Estimates, from a fitted model

# ML-estimated index n; ML-estimated thermal conductivity [W/mK]; ML-estimated atomic volume Ω [Å³]; ML-estimated melting point [K]; ML-estimated bulk modulus [GPa]
MgBr2(H2O)6: 1.55 1.59 11.0 531 22.3
YNO$_4$: 1.76 4.41 11.8 1192 89
FeH4(FO)2: 1.51 2.08 9.1 563 36.7
Ca$_{0.342}$Zn$_{0.038}$Sr$_{0.31}$Ba$_{0.31}$F$_2$: 1.46 1.71 15.8 1400 63
BaBr$_3$F$_5$: 1.64 0.75 21 477 18.4
(OH$_4$)$_2$EuCl$_4$: 1.59 1.18 14.1 507 17.8
Li$_2$SeO$_3$: 1.70 2.01 11.8 904 40.1
Ba2CaC2S2O13: 1.62 1.79 13.6 1211 54
K$_3$CdC$_2$ClO$_6$: 1.58 1.10 16.2 1045 39.5
Pr$_2$Ga$_4$O$_9$ (Pbam): 1.97 5.1 12.3 1929 154
Li$_2$Ni$_2$(SeO$_4$)$_3$ (P2$_1$3): 1.75 3.30 11.5 1077 64
Al2PdBr8 (C2/m): 1.87 1.00 32 463 9.0
Na$_2$Cd$_2$S$_3$O$_{12}$: 1.60 1.94 12.6 1059 46.7
Ca(NaO)$_2$: 1.71 9.0 13.9 1697 72
N2H8SeCl6: 1.76 0.97 15.0 333 11.6
Eu$_2$CdTe$_2$S$_2$O$_{14}$: 1.78 2.26 14.1 1082 59